Machine-learning estimates, not calculations

With surrogate hybrid DFT (HSE06), we obtain for a nearest-neighbor v(Hf)–Lu(Hf) pair in baddeleyite-type hafnium oxide (remark: shallow levels aren't counted) a (−1/−3) defect level above the top of the valence band of 2.18 eV. With ML-hybrid DFT (HSE06), we obtain for a nearest-neighbor Mo(Hf)–C(O) pair in zircon-type hafnium silicate an E_bind (energy cost of separating the pair) for C(O) (q = +4) + Mo(Hf) (q = +2) → (C(O)–Mo(Hf)) (q = +6) of -1.61 eV. Calculations on a nearest-neighbor Zr(Ga)–Sb(Ga) pair in beta-gallium oxide [No. 12] with surrogate hybrid DFT (HSE06) yield an E_bind (energy cost of separating the pair) for neutral pair from neutral constituents of 0.17 eV. With estimated hybrid DFT (HSE06), we obtain for B on Si's site next to Hf on Si's site in alpha-quartz SiO2 [P3221] an E_bind (energy cost of separating the pair) for B(Si) (q = -1) + Hf(Si) (q = 0) → (B(Si)–Hf(Si)) (q = -1) of 0.31 eV. With estimated hybrid DFT (HSE06), we obtain for a nearest-neighbor Sr(Zr)–Si(O) pair in monoclinic zirconia [No. 14] (remark: shallow levels aren't counted) a (+2/0) defect level above the top of the valence band of 3.22 eV. With ML-predicted hybrid DFT (HSE06), we obtain for Ag on Be's site next to a vacancy of Be in wurtzite BeO [P63mc] an E_bind (energy cost of separating the pair) for neutral pair from neutral constituents of 1.7 eV. Calculations on Sb migration by the vacancy mechanism in AlN [P63mc] (wurtzite, on Al's site, paired with a vacancy of Al, charge -1) with ML-predicted hybrid DFT (HSE06) yield a migration barrier of 3 eV. Calculations on Zn hopping between interstitial positions in diamond-cubic carbon (neutral) with surrogate DFT (r2SCAN) yield a migration barrier of 2.31 eV.